a (101)-oriented intermetallic Tb2Ir2Sr surface (space group No. 15) was studied in ML-r2SCAN, where its work function φ equals 3.03 eV.

Within ML-r2SCAN+rVV10, C12H12FeBr3N2 (space group P-1) is found to have a predicted band-gap energy of 1.61 eV.

amorphous Si–Mg–B–O (27.1 at.% Si, 5.3 at.% Mg, 3.2 at.% B and 64.3 at.% O) was studied in ML-r2SCAN (remark: a learned potential made the glass), where its total dielectric constant (electronic + ionic) equals 4.52.

Within ML-r2SCAN+rVV10, a (111)-oriented Rb2MnSiS4 surface (space group No. 70) is found to have a surface formation energy of 0.29 J m⁻².

The (0001) surface of AlGeSe (space group R-3m) (from the bulk band edges) was studied in ML-HSE06, where its ionization potential equals 4.64 eV.

a (01-12)-oriented CaY2Mn2Ga2Ru surface (space group No. 156) was studied in ML-RPBE, where its ΔE_ads(OH) at the RPBE level equals -1.91 eV.

Sr7LaBi6Br2 (space group Cm) was studied in ML-r2SCAN+rVV10, where its unscreened plasma frequency equals 1.53 eV.

intermetallic LaAg6Sn6 (space group No. 71) was studied in ML-r2SCAN, where its unscreened plasma frequency equals 4.42 eV.

H-terminated diamond(110) contacted by HfSi was studied in ML-r2SCAN, where its interface energy E_int equals 1.21 J m⁻².

Ba3P (space group I-4) was studied in ML-r2SCAN, where its bulk modulus K equals 14.8 GPa.

Within ML-r2SCAN+rVV10 with HSE06 band edges, SiO2(100) (I-42d) covered by hexagonal Ti(10-11) (remark: this method failed a lab check) is found to have an n-type Schottky barrier of 2.34 eV.

orthorhombic MgNb2O6(100) covered by tetragonal YSi2(001) was studied in ML-r2SCAN+rVV10 with HSE06 band edges (remark: this method failed a lab check), where its n-type Schottky barrier equals 1.53 eV.

P63/mmc NiSb(10-10) on P213 RuSi(110) was studied in ML-r2SCAN+rVV10 with HSE06 band edges (remark: this method failed a lab check), where its n-type Schottky barrier equals 0.46 eV.

Within ML-r2SCAN, a film of Ni3W on a-HfSiO4 (remark: a learned potential made the glass; this method failed a lab check) is found to have an EWF of 4.48 eV.

Within ML-r2SCAN, the radium lutetium gallium oxide Ra3Lu5GaO12 (space group No. 8) is found to have an electron band mass of 0.46 m_0.

Within ML-r2SCAN+rVV10 with HSE06 band edges, rhombohedral GaF3(11-20) covered by orthorhombic TiSi(001), fit 2 (remark: this method failed a lab check) is found to have an n-type Schottky barrier of 1.24 eV.

Within an ML model of the study of a defect (r2SCAN+rVV10, against HSE06's band edges), germanium incorporated on the magnesium sublattice in Mg2Sn2AsP3 (space group No. 5) (remark: further charges may be stable) is found to have a defect formation energy at mid-gap under the most favorable growth conditions of 1.18 eV.

The (11-20) surface of Zr7Pt2 (space group P-3m1) was studied in an ML model of the study of adsorption in HSE06 (starting from r2SCAN's structures), where its HSE06 adsorption energy of H equals -1.31 eV.

Within ML-r2SCAN on a learned potential's paths, vacancy-mediated nitrogen self-diffusion in titanium vanadium nitride Ti7VN8 (space group No. 225) (path: the easiest) is found to have an activation energy for migration of 3.63 eV.

Within ML-r2SCAN with HSE06 band edges, Si(110) contacted by NbO (remark: this method failed a lab check) is found to have an n-type Schottky barrier of 0.42 eV.

SnSi3S8 (space group No. 81) was studied in ML-r2SCAN+rVV10, quasi-harmonic to first order, where its r²SCAN orientation-averaged coefficient of linear thermal expansion at 300 K equals 9.7 ×10⁻⁶ K⁻¹.

PbZrO3/BaHf0.75Sn0.25O3 on SrZr0.25Sn0.75O3(001) was studied in an ML model of a dielectric-dependent hybrid with spin–orbit coupling (remark: this method failed a lab check), where its conduction band offset of the second layer with respect to the first layer equals 1.61 eV.

Within ML-r2SCAN+U, the manganese indium oxide MnIn2O4 (space group No. 2) is found to have a bulk modulus K of 145 GPa.

Mg4Ga2GeAs4P2 (space group P21/c) was studied in ML-HSEsol (remark: without LO-TO splitting), where its maximum zone-center phonon frequency (no LO-TO splitting) equals 371 cm-1.

intermetallic LaNi4Ga3 (space group No. 166) was studied in ML-r2SCAN, where its unscreened plasma frequency equals 4.51 eV.

Within ML-r2SCAN+rVV10, a (110)-oriented surface of sodium bismuth telluride NaBiTe2 (space group No. 140) is found to have an ionization potential of 4.29 eV.

Within ML-r2SCAN, the (01-12) surface of CTi2N3 (space group P-3m1) is found to have a surface formation energy of 0.91 J m⁻².

VN(100)/monolayer HfS2 was studied in ML-r2SCAN+rVV10 with HSE06 band edges (remark: this method failed a lab check), where its n-type Schottky barrier equals 0.26 eV.

a cubic InP(110)/orthorhombic SrSi6N8(100) heterostructure was studied in ML-r2SCAN+rVV10 with HSE06 band edges, where its valence band offset of the film with respect to the substrate equals 1.37 eV.

a (101)-oriented intermetallic PtCu2Ni5 surface (space group No. 123) was studied in ML-r2SCAN, where its surface formation energy equals 2.10 J m⁻².

a film of Sr3Ru on a-Al2O3, with 4.5 O/nm² at the interface was studied in ML-r2SCAN (remark: a learned potential made the glass; this method failed a lab check), where its EWF equals 3.12 eV.

Within ML-r2SCAN, NbAl3V3Mo6Ir2 (space group No. 107) is found to have an unscreened plasma frequency of 3.38 eV.